# Machine-learning estimates for real and hypothetical materials

Calculations on a chlorine-for-oxygen substitution in cubic Dy2O3 (at the defect's most favorable μ limit) with ML-r2SCAN with HSE06 band edges (remark: further charges may be stable) yield a formation energy (EF = Eg/2) of 0.06 eV. Calculations on Ge on S's site in CuBS2 (I-42d) (in the growth that favours it most) with ML-r2SCAN with HSE06 band edges (remark: further charges may be stable) yield a formation energy (EF = Eg/2) of 2.31 eV. With ML-r2SCAN with HSE06 band edges, we obtain for Al on Sn's site in CdSnF6 (R-3) (in the growth that favours it most) (remark: further charges may be stable) a formation energy (EF = Eg/2) of 0.67 eV. With ML-r2SCAN with HSE06 band edges, we obtain for C on O's site in Li6Ho(ErO3)3 (P21/c) (in the growth that favours it most) (remark: further charges may be stable) a formation energy (EF = Eg/2) of 3.71 eV. With ML-r2SCAN+rVV10 with HSE06 band edges, we obtain for the strontium vacancy in Br6MgSr2 (P2_1/c) (at the defect's most favorable μ limit) (remark: further charges may be stable) a formation energy (EF = Eg/2) of 0.09 eV. With an ML model of the study of a defect (r2SCAN, against HSE06's band edges), we obtain for hydrogen at an interstitial site in ordered Ge0.75Si0.25 (P-4m2) (remark: further charges may be stable) a formation energy of the defect with the Fermi level at mid-gap, under growth conditions that favour it of 2.12 eV. With ML-r2SCAN with HSE06 band edges, we obtain for F on O's site in HfMo2O8 (C2/c) (in the growth that favours it most) (remark: further charges may be stable) a formation energy (EF = Eg/2) of -0.22 eV. With an ML model of the study of a defect (r2SCAN+rVV10, against HSE06's band edges), we obtain for hydrogen at an interstitial site in F8OSb2 (C2/c) (remark: further charges may be stable) a formation energy of the defect with the Fermi level at mid-gap, under growth conditions that favour it of -0.27 eV. With an ML model of the study of a defect (r2SCAN+rVV10, against HSE06's band edges), we obtain for hydrogen at an interstitial site in InSb9Sr11 (Iba2) (remark: further charges may be stable) a formation energy of the defect with the Fermi level at mid-gap, under growth conditions that favour it of 1.07 eV. Calculations on a potassium-for-barium substitution in Ba2P3V (Cmce) (at the defect's most favorable μ limit) with ML-r2SCAN with HSE06 band edges (remark: further charges may be stable) yield a formation energy (EF = Eg/2) of 0.49 eV. With an ML model of the study of a defect (r2SCAN+rVV10, against HSE06's band edges), we obtain for a holmium-for-lanthanum substitution in As3LaMg3 (R-3) (remark: further charges may be stable) a formation energy of the defect with the Fermi level at mid-gap, under growth conditions that favour it of 0.19 eV. With ML-r2SCAN with HSE06 band edges, we obtain for an erbium-for-lanthanum substitution in Ba2LaNbO6 (P2_1/c) (at the defect's most favorable μ limit) (remark: further charges may be stable) a formation energy (EF = Eg/2) of 0.07 eV. With an ML model of the study of a defect (r2SCAN+rVV10, against HSE06's band edges), we obtain for a nitrogen-for-oxygen substitution in Fe2O5Sr2 (Ima2) (remark: further charges may be stable) a formation energy of the defect with the Fermi level at mid-gap, under growth conditions that favour it of 2.13 eV. With ML-r2SCAN+rVV10 with HSE06 band edges, we obtain for hydrogen at an interstitial site in C2CuN3 (Cmcm) (at the defect's most favorable μ limit) (remark: further charges may be stable) a formation energy (EF = Eg/2) of 1.30 eV. With ML-r2SCAN with HSE06 band edges, we obtain for a bromine-for-sulfur substitution in AgCu2PS4 (I-42m) (at the defect's most favorable μ limit) (remark: further charges may be stable) a formation energy (EF = Eg/2) of 1.67 eV. With an ML model of the study of a defect (r2SCAN+rVV10, against HSE06's band edges), we obtain for a lead-for-bismuth substitution in Bi2O4Sr (C2/m) (remark: further charges may be stable) a formation energy of the defect with the Fermi level at mid-gap, under growth conditions that favour it of 0.42 eV.